Estimates, from a fitted model

For each compound: ML-estimated band gap [eV]; ML-estimated hardness [GPa]; ML-estimated thermal conductivity λ [W/(m K)]; ML-estimated atomic volume [Å³ per atom]; ML-estimated Debye characteristic temperature [K]
FeSeI = 1.46, 1.7, 2.69, 26.7, 166
In<sub>0.3</sub>Ga<sub>0.7</sub>As<sub>0.5</sub>P<sub>0.5</sub> = 1.71, 6.1, 7.3, 22.8, 336
TaY<sub>2</sub>NaO<sub>6</sub> = 4.76, 7.5, 2.34, 12.81, 449
Nb6PSb3O25 = 3.57, 7.7, 2.46, 13.44, 447
GaSb<sub>0.12</sub>P<sub>0.88</sub> = 1.90, 8, 20.0, 21.2, 407
Sn<sub>3</sub>TiCs<sub>2</sub>O<sub>9</sub> [P-3c1] = 3.53, 6.7, 1.88, 15.42, 395
Cr<sub>4</sub>AlVS<sub>8</sub> = 0.74, 5.3, 2.24, 17.60, 394
TlBTe<sub>2</sub>O<sub>6</sub> [Pnma] = 3.61, 2.9, 1.13, 15.55, 229